I4/mcm Ni2B(101) on Cmce LaOS(110) was studied in ML-r2SCAN+rVV10 with HSE06 band edges (remark: this method failed a lab check), where its p-type SBH equals 0.54 eV.

Pmmn TaNi3(001) on Fm-3m NaBr(110) was studied in ML-r2SCAN+rVV10 with HSE06 band edges (remark: this method failed a lab check), where its p-type SBH equals 3.78 eV.

Within ML-r2SCAN+rVV10 with HSE06 band edges, B2 SmRh(110)/matlockite-type NdOCl(001) (remark: this method failed a lab check; 4f levels left out) is found to have a p-type SBH of 4.63 eV.

Within ML-r2SCAN+rVV10 with HSE06 band edges, fcc Cu(111)/cubic MgSe(100), fit 2 (remark: this method failed a lab check) is found to have a p-type SBH of 2.04 eV.

Within ML-r2SCAN+rVV10 with HSE06 band edges, tetragonal TaAs(103)/trigonal HfS2(0001) (remark: this method failed a lab check) is found to have a p-type SBH of 1.52 eV.

Within ML-r2SCAN+rVV10 with HSE06 band edges, tetragonal Nb5Te4(110)/orthorhombic KO(111) (remark: this method failed a lab check) is found to have a p-type SBH of 1.11 eV.

Within ML-r2SCAN+rVV10 with HSE06 band edges, monoclinic NbAs2(001)/orthorhombic La4O4Se3(110) (remark: this method failed a lab check) is found to have a p-type SBH of 1.67 eV.

Within ML-r2SCAN+rVV10 with HSE06 band edges, orthorhombic Ni3B(011)/cubic C(111) (remark: this method failed a lab check) is found to have a p-type SBH of 0.91 eV.